ML-RPBE predicts that the (111) surface of Nb$_{14}$MoAl (P4/mmm, No. 123) has an E$_{ads}$(O) from RPBE of -2.18 eV.
ML-DFT (r2SCAN) gives BaLaGa$_{2}$Si$_{2}$ (I4cm, No. 108) a room-temperature resistivity of 62 uOhm cm.
ML-hybrid DFT (HSE06) gives Sr$_{2}$VO$_{3}$ (P$\bar{3}$m1, No. 164) an optical dielectric constant of 4.07.
ML-hybrid DFT (HSE06) gives K2HgTe2 (Cmmm) a predicted electronic band gap of 1.96 eV.
ML-r2SCAN+rVV10 gives the (0001) surface of Bi$_{2}$Sn$_{2}$Se$_{5}$ (P$\bar{3}$m1, No. 164) an ionization energy of 5.65 eV.
ML-DFT (r2SCAN) predicts that CaSO$_{4}$ (Ia$\bar{3}$, No. 206) has an ε$_{s}$ of 7.1.
ML-DFT (r2SCAN) predicts that TiNbSi2Sb2 (P4mm) has a modulus of rigidity (G) of 99 GPa.
ML-HSE06 + spin-orbit coupling gives Al0.3125Ga0.6875As/GaAs0.75Sb0.25 on In0.375Ga0.625P(001) (remark: this method failed a lab check) a band offset VBM(Al$_{0.3125}$Ga$_{0.6875}$As) − VBM(GaAs$_{0.75}$Sb$_{0.25}$) of -0.59 eV.
ML-hybrid DFT (HSE06) gives a-GeLaON (27 at.% Ge, 11.6 at.% La, 41.8 at.% O and 19.7 at.% N) (remark: a learned potential made the glass) a predicted bandgap energy with band tails included of 3.80 eV.
ML-r2SCAN+rVV10 gives bilayer NaFe(OH)$_{4}$ (remark: this method failed a lab check) an interfacial work of separation of 0.694 J m-2.
ML-DFT (r2SCAN) gives NbB2 on Ga2AsP(110) a specific interfacial energy of 1.22 J m-2.
ML-r2SCAN+rVV10 gives bilayer Ca$_{2}$CuO$_{2}$Br$_{2}$ (remark: this method failed a lab check) an interfacial work of separation of 0.274 J m-2.